Surrogate-model predictions

[ML-HSE06] bixbyite Y2O3, P_Y-Ta_Y complex (remark: shallow levels aren't counted): transition level above valence band (+1/0) = 4.24 eV
[ML-predicted HSE06] 4H-SiC, vacant C site in the first coordination shell of an interstitial F atom (remark: shallow levels aren't counted): transition level above valence band (+3/+2) = 0.43 eV
[surrogate HSE06] antiferrodistortive SrTiO3, Ag on Ti's site next to La on Sr's site (remark: shallow levels aren't counted): location of ε(+1/0) above the valence band edge = 0.64 eV
[ML-predicted HSE06] ZrSiO4 in I41/amd, C on Si's site next to interstitial N (remark: shallow levels aren't counted): thermodynamic charge transition level (+2/+1) from the valence band = 2.14 eV
[ML-predicted HSE06] beta-Ga2O3 in C2/m, Ti replacing a Ga atom beside a Ta atom occupying a Ga site (remark: shallow levels aren't counted): +1/0 thermodynamic level (from VBM) = 3.91 eV
[ML-HSE06] rutile SnO2, F on O's site next to Mg on Sn's site (remark: shallow levels aren't counted): position of the 0/-1 level above the VBM = 0.9 eV
[estimated HSE06] sphalerite ZnSe, Br on Se's site next to P on Zn's site (remark: shallow levels aren't counted): (+2/0) level measured from the valence band maximum = 1.23 eV
[ML-DFT-HSE06] zinc-blende GaAs in F-43m, interstitial Be next to interstitial vanadium (V, which isn't a vacancy) (remark: shallow levels aren't counted): transition level ε(3+/2+) measured from the VBM = 0.41 eV
[ML-HSE06] silicon, nearest-neighbor pair of a Na atom at an interstitial site and Pd substituting for Si (remark: shallow levels aren't counted): location of ε(0/-1) above the valence band edge = 0.94 eV
[surrogate HSE06] monoclinic ZrO2, first-neighbour pair formed by Y occupying one Zr site and Si on the O sublattice (remark: shallow levels aren't counted): -2/-3 level, VBM-referenced = 3.7 eV
[ML-predicted HSE06] Hf0.5Zr0.5O2 in hafnia's polar orthorhombic form, with Hf and Zr in alternate (001) planes, La on Zr's site next to P on O's site (remark: shallow levels aren't counted): ε(+6/+4) − E_V = 1.57 eV
[ML-HSE06] diamond-cubic Ge in Fd-3m, complex of a Lu_Ge substitution and sulfur in place of one germanium atom (remark: shallow levels aren't counted): location of ε(+1/0) above the valence band edge = 0.52 eV
[estimated HSE06] zinc-blende SiGe in F-43m, H substituting for Si paired with a Si_Ge substitution, an ordered alloy (remark: shallow levels aren't counted): ε(-1/-2) referenced to the valence band edge = 0.59 eV
[ML-estimated HSE06] zinc-blende ZnS, nearest-neighbor pair of substitutional phosphorus on the zinc sublattice and substitutional niobium on the zinc sublattice (remark: shallow levels aren't counted): 0/-1 charge-state transition energy above the VBM = 2.91 eV
[ML-estimated HSE06] zinc-blende GaP, nearest-neighbor pair of Si at a P site and La at a Ga site (remark: shallow levels aren't counted): transition level for 0/-1 relative to the VBM = 0.33 eV
[surrogate HSE06] zinc-blende InP in F-43m, substitutional O on the P site and the Sc-on-In substitution on neighbouring sites (remark: shallow levels aren't counted): +1/0 thermodynamic level (from VBM) = 1.15 eV
[ML-HSE06] β-Si3N4, interstitial H next to interstitial Li (remark: shallow levels aren't counted): +2/0 ionization level above the VBM = 2.33 eV
[ML-predicted HSE06] CaF2 in Fm-3m, C_F substitution paired with an extra, interstitial H atom (remark: shallow levels aren't counted): +6/+4 level, VBM-referenced = 2.18 eV
[estimated HSE06] In0.5Ga0.5As, with In and Ga in alternate (001) planes (the real alloy is mostly random), complex of substitutional C on the In sublattice and P at a Ga site (remark: shallow levels aren't counted): +3/+2 thermodynamic level (from VBM) = 0.07 eV
[ML-HSE06] baddeleyite-type HfO2, Cu_Hf substitutional defect as a nearest neighbour of Ni at a site normally held by Hf (remark: shallow levels aren't counted): -3/-4 level relative to the VBM = 2.59 eV
[ML-estimated HSE06] wurtzite GaN, F on N's site next to interstitial C (remark: shallow levels aren't counted): transition level above valence band (+2/+1) = 1.48 eV
[ML-estimated HSE06] cubic BAs, H_i interstitial beside Hf in place of one B atom (remark: shallow levels aren't counted): (+2/+1) level measured from the valence band maximum = 0.27 eV
[estimated HSE06] crystalline InGaZnO4, with Ga and Zn ordered in rows, Ba on Ga's site next to Ti on In's site (remark: shallow levels aren't counted): +2/+1 level, VBM-referenced = 0.54 eV
[ML-HSE06] diamond, Cr occupying one C site and B at a site normally held by C on neighbouring sites (remark: shallow levels aren't counted): transition level above valence band (+1/0) = 2.49 eV